A fitted model's guesses for materials that may not exist:

[ML-r2SCAN meta-GGA] D019 AlNi3: electron-phonon resistivity at 300 K = 13.3 uOhm cm
[ML-r2SCAN meta-GGA] As2BaPd [Cmcm, #63]: bulk modulus B0 = 71 GPa
[ML-r2SCAN meta-GGA] NiRuTa6 [Pm-3, #200]: plasma frequency = 3.44 eV
[ML-r2SCAN+rVV10] film of Nb(110) on ilmenite-type ZnTiO3(0001) (remark: this method failed a lab check): W_sep = 2.02 J/m²
[ML-r2SCAN+rVV10] amorphous La27Se49S24 (remark: a learned potential made the glass): formation energy = -1.37 eV per atom
[ML-r2SCANh] CaBiSbO5 [Pbca]: total (electronic + ionic) dielectric constant = 14.9
[ML-r2SCAN meta-GGA] ORb6 (112) [I4/mmm, #139]: specific surface energy = 0.06 J/m²
[ML-r2SCAN meta-GGA] amorphous Ge37As3Se60 (remark: a learned potential made the glass): DC dielectric constant = 11.7